Machine-learning estimates, not calculations

Within ML-predicted HSE06, Hf substituting for Zr in the first coordination shell of O occupying one Zr site in monoclinic ZrO2 (remark: shallow levels aren't counted) is found to have a (-2/-3) level measured from the valence band maximum of 4.21 eV.